| compound | symmetry | case | functional | remark | result |
|---|---|---|---|---|---|
| Dy6Co2Al | Immm | - | ML-r2SCAN | - | ω_p 1.61 eV |
| K2Ni3SbO8 | P-1 | - | ML-r²SCAN+U | - | predicted E_gap 0.81 eV |
| BaClF | P4/nmm | - | ML-r2SCAN | - | ion-clamped dielectric constant 2.82 |
| Li3UV2S6 | C2/m | - | ML-r²SCAN+rVV10, quasi-harmonic to first order | - | r²SCAN orientation-averaged coefficient of linear thermal expansion at 300 K 18.2 ppm/K |
| CaSiF6 | R-3 | - | ML-HSE06 | - | predicted E_gap 10.06 eV |
| Pt6Al3Ge7Te2 (001) surface | I-4m2 | - | ML-r²SCAN+rVV10 | - | WF 4.87 eV |
| amorphous Si91Fe9 oxynitride with 65% N | - | - | ML-r²SCAN+rVV10 | a learned potential made the glass | ρ 3.04 g/cc |
| monolayer ZrNCl on a ZrSiSe electrode | - | - | ML-r²SCAN+rVV10 | - | work of separation without relaxation 0.23 J m-2 |
| Mo2C | Pbcn | neutral Mo vacancy, Mo-rich | ML-r2SCAN | - | defect formation energy 2.41 eV |
| BaSi6/InGaAs2(001) metal-semiconductor junction | - | - | ML-r2SCAN | - | specific interfacial energy -0.72 J m-2 |
| Ga2PoAs2S2 | C2/m | - | ML-vdW-DF3-opt2 | - | ΔE_f -0.30 eV per atom |
| Sc4FeCo | Pmn21 | - | ML-PBEsol | - | room-temperature resistivity 147 μΩ·cm |
| C5H7N3 | P212121 | - | ML-r²SCAN+rVV10 | - | bulk modulus K 12.4 GPa |
| V3Zr (130) surface | P21/m | - | ML-r2SCAN | - | WF 3.72 eV |
| monolayer BiOCl on NiAl(110) | - | - | ML-r²SCAN+rVV10 | - | work of separation without relaxation 0.25 J m-2 |
| amorphous SiO2/HfO2 stack with an oxide layer whose cations are 75% boron and 25% molybdenum | - | - | ML-r2SCAN | a learned potential made the glass; this method failed a lab check; the HfO2 is largely crystalline | threshold voltage shift ΔV_th -0.197 V |
| film of In0.8Nb0.2O1.7 on InP | - | - | ML-r²SCAN with hybrid band edges | a learned potential made the glass; this method failed a lab check | CBO (In0.8Nb0.2O1.7 relative to InP) 0.01 eV |
| Fm-3m CsH(100) on R-3m SrZrN2(10-14) | - | - | ML-r²SCAN+rVV10 with HSE06 band edges | - | valence band offset (CsH relative to SrZrN2) -1.61 eV |
| Mg3Se2S (100) surface | Cmc21 | - | ML-r²SCAN+rVV10 | - | valence band maximum below the vacuum level 6.71 eV |
| V5N8 (11-24) surface | P63/mmc | - | ML-r2SCAN | - | surface energy 1.55 J m-2 |
| film of Ir(111) on KAuO2(011), lattice match 2 | - | - | ML-r²SCAN+rVV10 with HSE06 band edges | this method failed a lab check | n-SBH 1.08 eV |
| Al5Ga2As5P2 | P3 | temperature: 300 | ML-r²SCAN+rVV10 | - | average LTC at 300 K excluding isotope scattering, from r2SCAN Boltzmann transport calculations 37 W/mK |
| CaCd5Te2Se4 | C2 | - | ML-G0W0 with spin-orbit coupling | - | predicted E_gap 2.00 eV |
| Sr2CaTeO6 | I4/m | strontium-on-calcium antisite defect | ML-HSE06 | further charges may be stable | ε(+/0) − E_v 0.72 eV |